Learned estimates of DFT results for real and hypothetical materials:

| Compound | Method | Remark | Result |
|---|---|---|---|
| LaInO₃–SrZrO₃ heterointerface, strained to BaSnO₃ (001) | an ML model of a dielectric-dependent hybrid with spin–orbit coupling | this method failed a lab check | band offset CBM(SrZrO₃) − CBM(LaInO₃) 0.51 eV |
| BiYO3/Sr0.5Pb0.5HfO3 on BiYO3(001) | an ML model of a dielectric-dependent hybrid with spin–orbit coupling | this method failed a lab check | band offset CBM(Sr₀.₅Pb₀.₅HfO₃) − CBM(BiYO₃) 0.48 eV |